Estimates for ideal, clean interfaces

crystal, method, remark, ideal work of separation [J m⁻²]
PdSb2(111) (Pa-3) on a CdTe(111)B (F-43m) substrate, surrogate r2SCAN+rVV10, this method failed a lab check: work of separation, 1.42
P63/mmc Mg(10-10) on P6/mmm TaB2(10-11), surrogate r2SCAN+rVV10, -, 1.85
La(110) (Fm-3m) on a CuBSe2(101) (I-42d) substrate, surrogate r2SCAN+rVV10, this method failed a lab check: work of separation, 2.18
P6/mmm NdGa2(0001) on Fm-3m Rh(111), surrogate r2SCAN+rVV10, -, 4.18
interface between Au(111) and Bi2O3(−101), surrogate r2SCAN+rVV10, this method failed a lab check: a work of adhesion's change between two substrates, 0.76
HfN(100) (Fm-3m) on a Pd3B(110) (Pnma) substrate, surrogate r2SCAN+rVV10, -, 2.94
Cmcm HfSi2(001) on Pnma PtSi(011), surrogate r2SCAN+rVV10, -, 2.22
TaN(10-10) (P-6m2) on a Cu2GeTe3(010) (Imm2) substrate, surrogate r2SCAN+rVV10, -, 0.48